# A fitted model's guesses for possibly hypothetical materials (not simulated directly)

When Zr₄U₄Re₃P₁₁ [R3m, no. 160] is calculated with ML-PBEsol, the resistivity at 300 K is 130 μΩ cm.
We ran ML-r2SCAN+rVV10 on Sn(100) (I4₁/amd)/CuInTe₂(110) (I4̄2d) (remark: this method failed a lab check) and found that its work of separation is 0.58 J/m².
When the PrAlO₃(011̄2) (R3̄c)/MoO₃(100) (Pnma) heterojunction is calculated with ML-r2SCAN+rVV10 with HSE06 band edges (remark: 4f levels left out), the valence offset (film less substrate) is 2.03 eV.
We ran ML-r2SCAN+rVV10 on the (013) facet of Y₃PdSb₂ [Pnma, no. 62] and found that its surface energy is 1.15 J/m².